Estimates, from a fitted model

For each compound: ML-estimated fundamental band gap [electron-volts]; ML-estimated Debye temperature θ_D [K]
Ti0.92Mn0.08O2: 2.96 697
MoIrLi2O6: 1.03 407
In0.18Al0.82P: 2.41 456
Al0.92In0.08As: 2.23 371
Sr2HgS3: 2.60 230
Nb2Tl3CuS12: 1.23 196
Sr3LaScS6: 2.62 298
LiCrP1.84Er0.16O7: 3.34 583
Mo3Rb3PSe13: 1.48 142
MnTbRbSe3: 1.94 183
Pr0.16Bi1.84S3: 1.07 203
Sr3Dy1.84Tb0.16P4S16: 3.11 263
Mn3ScLaSrO10: 1.71 557
SrTeMo2S9: 1.51 219
VRb2As2O8: 2.26 303
Ag8SiO6: 1.72 194